ML estimates for real and hypothetical materials (not calculations)

Crystal	Space group	Case	Theory	Remark	Result
Ba3(BO3)As	P63/mmc	N on O's site	ML-DD-RSH-CAM	further charges may be stable	E(0/-) - E_VBM 0.86 eV
tetragonal CsDyS4	P4/nbm	N(S)	ML-r²SCAN+rVV10 with HSE06 band edges	further charges may be stable; 4f levels left out	E(0/-) - E_VBM 0.64 eV
amorphous Al0.7Si0.3O1.65 on Si	-	-	ML-r²SCAN with hybrid band edges	a learned potential made the glass; this method failed a lab check	CBO (Al0.7Si0.3O1.65 relative to Si) 1.86 eV
NaYCoWO6	P21	-	ML-r²SCAN+U and HSE06	-	clamped-ion dielectric permittivity ε(∞) 4.32